Neural-network predictions for materials that may not exist.

TaAs (001) with a Ni$_{3}$Sn$_{4}$ (100) overlayer / ML-r2SCAN+rVV10 (remark: this method failed a lab check) / interface separation energy 3.88 J m-2